A fitted model's guesses for real and hypothetical materials.

potassium osmate(VI) [Pnma], (010)-oriented surface; ML-DFT-r2SCAN; ionization potential: 4.07 eV
Rb₂Ca₃La₃Gd₆O₁₂F₂₃ [Cmcm], (110)-oriented surface; ML-r²SCAN+D4; ionization potential: 5.44 eV